Within ML-r²SCAN, a (10-10) slab of AuAlO$_2$ in P6$_3$/mmc (from the bulk band edges) is found to have an ionization potential (IP) of 5.18 eV. A (010) slab of Mg$_3$Cd$_2$Sb$_{10}$Se$_{10}$S$_{10}$ in Pca2$_1$ (from the bulk band edges) was studied in ML-HSE, where its ionization potential (IP) equals 5.94 eV.